Estimated by a model fitted to DFT

orthorhombic HfSi (210) on a cubic Cs₂TeCl₆ (100) substrate by ML-estimated r²SCAN+rVV10 (remark: this method failed a lab check: work of separation) → work of separation (WoS) 0.41 J/m^2
Cmcm LaRh(010) on P63/mmc Mg(10-10) by ML-estimated r²SCAN+rVV10 → work of separation (WoS) 1.33 J/m^2
rhombohedral Bi (0001) on a tetragonal ZnF₂ (100) substrate by ML-estimated r²SCAN+rVV10 (remark: this method failed a lab check: work of separation) → work of separation (WoS) 0.32 J/m^2
orthorhombic Y₄C₅ (010) on an α-Pt₂Si (100) substrate by ML-estimated r²SCAN+rVV10 → work of separation (WoS) 2.96 J/m^2
tetragonal Ca₃BN₃ (110) on a trigonal SrMg₂N₂ (0001) substrate by ML-estimated r²SCAN+rVV10 → work of separation (WoS) 1.07 J/m^2
rhombohedral NiS (112̄0) on a hexagonal MgB₂ (101̄1) substrate by ML-estimated r²SCAN+rVV10 → work of separation (WoS) 1.95 J/m^2
orthorhombic Ir₃Si₄ (100) on an orthorhombic CoGe₂ (201) substrate by ML-estimated r²SCAN+rVV10 → work of separation (WoS) 2.7 J/m^2
monoclinic Ir₄Si₅ (001) on a γ-Li₃PO₄ (100) substrate by ML-estimated r²SCAN+rVV10 (remark: this method failed a lab check: work of separation) → work of separation (WoS) 0.63 J/m^2
P63/mmc Nb2AlC(0001) on P42/mnm Ti2N(210) by ML-estimated r²SCAN+rVV10 → work of separation (WoS) 4.63 J/m^2
Pb(001) on Ta2Si(112) (CuAl2 structure) by ML-estimated r²SCAN+rVV10 (remark: this method has passed no lab check, and failed one on pairs that react) → interfacial cleavage energy 1.79 J/m^2
fcc Cu (110) on a cubic LuRh₂ (110) substrate by ML-estimated r²SCAN+rVV10 → work of separation (WoS) 4.12 J/m^2
tetragonal HfSiS (001) on a tetragonal AgAlSe₂ (101) substrate by ML-estimated r²SCAN+rVV10 (remark: this method failed a lab check: work of separation) → work of separation (WoS) 0.3 J/m^2